Estimates from a network trained on simulations:

When Ba2CrO6Ta (P-1) is calculated with ML-r²SCAN+U (remark: without LO-TO splitting), the highest zone-center phonon is 819 cm⁻¹.
We ran ML-r2SCAN meta-GGA on MgO8Sb2Zr (I-4m2) (remark: without LO-TO splitting) and found that its highest zone-center phonon is 813 cm⁻¹.
We ran ML-r2SCAN meta-GGA on Rh2Si (Pnma) (remark: without LO-TO splitting) and found that its highest zone-center phonon is 376 cm⁻¹.
When Ca2Cd4Fe3B3O15 (Pbam) is calculated with ML-r²SCAN+U (remark: without LO-TO splitting), the highest zone-center phonon is 1250 cm⁻¹.
We ran ML-PBE0 on GeMg2O6Ti (Fm-3m) (remark: without LO-TO splitting) and found that its highest zone-center phonon is 822 cm⁻¹.
When AlW2 (I4/mcm) is calculated with ML-r2SCAN meta-GGA (remark: without LO-TO splitting), the highest zone-center phonon is 422 cm⁻¹.
When GeOSe2Sr (Cm) is calculated with ML-r²SCANh (remark: without LO-TO splitting), the highest zone-center phonon is 831 cm⁻¹.
When Cu3Al15TeS23 (P1) is calculated with ML-r²SCAN+rVV10 (remark: without LO-TO splitting), the highest zone-center phonon is 506 cm⁻¹.
When Ti4InN3 (P63/mmc) is calculated with ML-r2SCAN meta-GGA (remark: without LO-TO splitting), the highest zone-center phonon is 597 cm⁻¹.
We ran ML-r²SCAN+U on As2MnO7Zn (Pmm2) (remark: without LO-TO splitting) and found that its highest zone-center phonon is 914 cm⁻¹.
We ran ML-r2SCAN meta-GGA on AgAlCoNa2Se4 (P-1) (remark: without LO-TO splitting) and found that its highest zone-center phonon is 364 cm⁻¹.
We ran ML-r2SCAN meta-GGA on Na2O7TeU (Ama2) (remark: without LO-TO splitting) and found that its highest zone-center phonon is 843 cm⁻¹.
We ran ML-r²SCAN+rVV10 on TlIrBr6 (C2/m) (remark: without LO-TO splitting) and found that its highest zone-center phonon is 227 cm⁻¹.
When Sr2Sm3Dy3Al2S14 (P63) is calculated with ML-r2SCAN meta-GGA (remark: without LO-TO splitting), the highest zone-center phonon is 490 cm⁻¹.
We ran ML-r²SCANh on silver indium oxide (AgInO2) (R-3m) (remark: without LO-TO splitting) and found that its highest zone-center phonon is 634 cm⁻¹.
We ran ML-r²SCAN+rVV10 on Ag6TaVTe8 (P-4m2) (remark: without LO-TO splitting) and found that its highest zone-center phonon is 249 cm⁻¹.
When Cu3O24Re10Tc5 (P-1) is calculated with ML-r²SCAN+U (remark: without LO-TO splitting), the highest zone-center phonon is 789 cm⁻¹.
We ran ML-r2SCAN meta-GGA on CdO14P2SeTe3 (P-1) (remark: without LO-TO splitting) and found that its highest zone-center phonon is 1112 cm⁻¹.
When Ba3Zn2 (C2/m) is calculated with ML-r2SCAN meta-GGA (remark: without LO-TO splitting), the highest zone-center phonon is 134 cm⁻¹.
We ran ML-r2SCAN meta-GGA on BaTi13 (Fm-3c) (remark: without LO-TO splitting) and found that its highest zone-center phonon is 279 cm⁻¹.
We ran ML-r²SCAN+rVV10 on Mo8ReS15 (P21/c) (remark: without LO-TO splitting) and found that its highest zone-center phonon is 450 cm⁻¹.
When Mg2SSe (Pmma) is calculated with ML-r2SCAN meta-GGA (remark: without LO-TO splitting), the highest zone-center phonon is 355 cm⁻¹.
We ran ML-r²SCAN+U on Nb2O12TaY3 (Cmm2) (remark: without LO-TO splitting) and found that its highest zone-center phonon is 873 cm⁻¹.
When FrLiSeO3·2H2O (Cm) is calculated with ML-r2SCAN meta-GGA (remark: without LO-TO splitting), the highest zone-center phonon is 3366 cm⁻¹.